crystal & symmetry & method & result \\
\hline
Hf1 Ni1 O6 Y2 & P2$_1$/c & ML-r²SCAN+U & volume 12.0 Å3/atom \\
FeRhPtGa & F-43m & ML-DFT (r2SCAN) & interband part of Im ε(ω) at a photon energy of 1 eV 14.6 \\
Br4 Pd2 S1 Se1 & Pn$\bar{3}$ & ML-r²SCAN+rVV10 & crystal density 5.34 g/cm3 \\
Co1 Ni4 Zn1 & Pmmm & ML-DFT (r2SCAN) & bulk/shear modulus ratio 2.28 \\
Dy6ErS8 & Fm-3m & ML-DFT (r2SCAN) & stiffness matrix element C$_{11}$ 216 GPa \\
C13Sn9N5O5Zn & C2/c & ML-r²SCAN+rVV10 & crystal density 4.62 g/cm3 \\
PtRhW6 & Amm2 & ML-DFT (r2SCAN) & interband part of Im ε(ω) at a photon energy of 0.5 eV 79 \\
Pd2 Sr1 Zn1 & Cmcm & ML-DFT (r2SCAN) & lowest Drude plasma frequency 3.55 eV \\
Ge2 Ni3 & P6$_3$/m & ML-DFT (r2SCAN) & bulk/shear modulus ratio 2.52 \\
Mg1 Pt9 Sc2 & P4/mmm & ML-DFT (r2SCAN) & unscreened Drude ħω_p 4.86 eV \\
RbCr(CO3)2 & R-3 & ML-DFT (r2SCAN) & Young's modulus 82 GPa \\
CrNi14Pt & P4/mmm & ML-DFT (r2SCAN) & quasi-static Q$_{LSPR}$ (−ε$_1$/ε$_2$) at 633 nm 0.63 \\